Surrogate-model predictions

[surrogate r2SCAN] SiC [F-43m], H_C with a neighbouring V_C carrying total charge +1, 3C: diffusion barrier = 3.08 eV
[ML-estimated r2SCAN] LaAlO3 [R-3c], interstitial H atom in the +1 charge state, rhombohedral: migration barrier = 0.54 eV
[ML-estimated HSE06] rutile SnO2, As_O–V_O pair, q = -1: long-range migration barrier = 3.19 eV
[surrogate r2SCAN] zinc-blende AlAs, mobile interstitial Be in the 0 charge state: long-range migration barrier = 0.67 eV
[surrogate HSE06] Si, interstitial C atoms [-2], diamond-cubic: migration barrier = 0.74 eV
[surrogate r2SCAN] zinc-blende GaSb, interstitial Ge with charge 0: energy barrier for diffusion (excluding formation) = 0.66 eV
[ML-estimated HSE06] C [Fd-3m], Bi_C-V_C pair [0], diamond-cubic: migration barrier = 10.94 eV
[ML-r2SCAN] ZrO2, interstitial Mo atoms, q = 0, monoclinic: energy barrier for diffusion (excluding formation) = 2.75 eV